compound; space group; functional; D(E_F) [per eV per atom]
As6 Rh6 Sc1; Immm; ML-r2SCAN; 0.413
Cu3 S10 Sc5 Zn2; P-3m1; ML-r2SCAN; 0.222